formula & method & remark & W$_{sep}$ [J/m^2] \\
\hline
palladium (001)/cobalt monosilicide (110) stack & ML-r2SCAN+rVV10 & this method failed a lab check & 4.0 \\
scandium (0001)/N-terminated ditantalum nitride ($\bar{1}$2$\bar{1}$1) stack & ML-r2SCAN+rVV10 & this method failed a lab check & 3.9 \\
rhodium (001)/TiAl-terminated Ti$_3$AlC (001) stack & ML-r2SCAN+rVV10 & this method failed a lab check & 5.3 \\
cobalt aluminide (110)/yttrium fluoride (001) stack & ML-r2SCAN+rVV10 & this method failed a lab check & 0.7 \\